Throughout this document, values are a machine-learned model's estimates of what the named functional would produce, not calculations or measurements. Some random noise has been added.

The predicted pair dissociation energy (energy needed to split the neutral pair into isolated neutral defects) for the 1NN complex of a single Nb atom replacing Al with one Li atom in an interstitial position in wurtzite AlN, using estimated HSE06, is about 0.6 eV.
The predicted neutral-pair binding energy for the 1NN complex of the Cl_As substitutional defect with the Cl-on-As substitution in BAs (F-43m), using estimated HSE06, is 0.7 eV.
The estimated HSE06 value of the pair binding energy (energy of the isolated neutral defects minus that of the neutral pair) for the 1NN complex of an interstitial Sc atom with C on the Ga sublattice in zinc-blende GaAs is about 1.8 eV.
For the pairing energy (isolated neutral defects minus neutral pair, positive if bound) of Bi substituting for B and interstitial Na on neighbouring sites in BN (F-43m), estimated HSE06 yields 0.25 eV.
Density functional theory with estimated HSE06 puts the association energy (energy released on pairing, with all species neutral) for the 1NN complex of an extra Cu atom between lattice sites with the vanadium interstitial in zinc-blende GaSb at 0.9 eV.
The predicted defect-defect binding energy for an extra H atom between lattice sites and one Na atom in an interstitial position on neighbouring sites in BN (P63/mmc) (remark: all defects neutral), using estimated HSE06, is 2.5 eV.
Estimated HSE06 puts the association energy (energy released on pairing, with all species neutral) for the 1NN complex of a single Nb interstitial with the V_O defect in bixbyite In2O3 at 0.3 eV.
The pair binding strength (energy by which the neutral pair lies below its separate neutral constituents) that estimated HSE06 assigns to the H_i defect directly beside a single Si atom replacing Ge in quartz-type GeO2 is 1.1 eV.
Applied to tetragonal SrTiO3 containing a single Mn interstitial and interstitial Na as nearest neighbours, estimated HSE06 gives the binding energy (energy released when two neutral defects form a neutral pair) as about 1.4 eV.
Q: What is the estimated HSE06 pair binding energy (energy of the isolated neutral defects minus that of the neutral pair) for the 1NN complex of Si occupying one S site with substitutional Se on the S site in MoS2 (P63/mmc)? A: 0.0 eV.
Method: estimated HSE06; property: binding energy (energy released when two neutral defects form a neutral pair); structure: Si3N4 containing the Mn interstitial and the Sr_Si substitutional defect as nearest neighbours; value: 4.9 eV.
What does estimated HSE06 give for the defect-pair binding energy (all species neutral, positive for attraction) of an extra Pt atom between lattice sites and the Ag interstitial on neighbouring sites in orthorhombic Si2N2O? 1.6 eV.
